Learned estimates of DFT results for materials that may not exist (not calculations):

Task: estimate the ML-r²SCAN result for Zr2Cu/GaN(10-10).
Answer: interfacial energy γ -0.92 J m-2

Q: What does ML-r²SCAN give for PtIn2/GaAs(110)?
A: The interfacial energy γ is 0.98 J m-2.

Q: What does ML-r²SCAN give for NbSi2/AlAs(001)?
A: The interfacial energy γ is 1.70 J m-2.

Task: estimate the ML-r²SCAN result for CoIn3 on Si(001).
Answer: interfacial energy γ 0.72 J m-2

Q: What does ML-r²SCAN give for TiRu/Ge(110)?
A: The interfacial energy γ is 1.03 J m-2.

Task: estimate the ML-r²SCAN result for NbO/Si(110).
Answer: interfacial energy γ -0.30 J m-2

Task: estimate the ML-r²SCAN result for Ru on AlGaAs2(001).
Answer: interfacial energy γ 1.40 J m-2

Q: What does ML-r²SCAN give for Cu3Se2/4H-SiC(000-1)?
A: The interfacial energy γ is 1.42 J m-2.

Task: estimate the ML-r²SCAN result for YRh on β-Ga2O3(100).
Answer: interfacial energy γ -3.26 J m-2

Task: estimate the ML-r²SCAN result for WSi2/CdTe(001).
Answer: interfacial energy γ 2.06 J m-2

Task: estimate the ML-r²SCAN result for ScPt3/CdS(10-10).
Answer: interfacial energy γ 0.58 J m-2

Q: What does ML-r²SCAN give for Rh3Te2 on AlGaSb2(110)?
A: The interfacial energy γ is -0.09 J m-2.